Approximate values from a learned model (not simulated directly).

crystal & space group & theory & remark & result \\
\hline
cubic SrPd2(110) on a cubic PbTiO3(110) substrate & - & ML-r2SCAN+rVV10 with HSE06 band edges & this method failed a lab check & hole barrier 2.50 eV \\
cubic RbGeI3(110)/kesterite Cu2ZnSnS4(001) stack, coincidence cell 2 & - & ML-r2SCAN+rVV10 with HSE06 band edges & - & conduction offset (film less substrate) -0.36 eV \\
CsGdVCl6 & P312 & ML-HSE06 hybrid DFT & - & predicted least direct gap 4.01 eV \\
Ta4RuGe3 & P63mc & ML-r2SCAN meta-GGA & - & predicted band gap with spin-orbit coupling 0.00 eV \\
cadmium magnesium oxide (Cd2MgO3) & Cmc21, orthorhombic & ML-r2SCAN with independent particles and HSE06's gap & - & Abbe number 12.4 \\
HfTa4W intermetallic & C2/m, monoclinic & ML-r2SCAN meta-GGA & - & interband ε2 (2 eV) 11.8 \\
strontium rhodium antimonide (Sr3Rh2Sb4) & C2/m, monoclinic & ML-r2SCAN+rVV10 & - & least unscreened plasma energy over polarisations 1.40 eV \\
scandium niobium aluminum nitride (Sc3Nb3AlN3) & Pmma, orthorhombic & ML-r2SCAN meta-GGA & - & rms Fermi velocity 3.20 ×10⁵ m/s \\